Estimates, from a fitted model

# ML-estimated point of fusion [K]
BaIn5B3O13 | 1771
KZr₃Te₉NO₂₇ | 1106
Sr₂CdCu₉Pd₃ | 1179
Fe3K2Br2 | 973
V₃InI₇ | 902
Zr₂Nb | 1865
Ca0.17Sr0.83Cl2 | 1042
HfBr4 | 685
NaReS₄ | 823
ytterbium disilicide (YbSi₂) | 1574
AgSn₂Br₅ | 556
Tl₃SiBr₇ | 563
TiPm | 1376
SSb2 | 832
TeIBr₃ | 467
rubidium lead fluoride (RbPbF₃) | 893
EuGa₄O₇ | 1912
PbBr4 | 394
Mg26In9Ru8 | 1074
RbGaH₄ (I4₁/a) | 462
NaPb2Br5 (C2/c) | 692
DyZn2 | 1335
MnIn₃ | 811
Cs₂Pm₂Tc₂O₁₁ | 1282
gold triiodide (AuI₃) | 504
BrO | 270
RbCoBr₃ | 777
NiSbIr₂ | 1656
SnZr | 1942
melilite-type Ca₂Al₂GeO₇ | 1783
CoRe₂ (P2₁/c) | 2259
Cs₅ErTeCl₁₂ | 850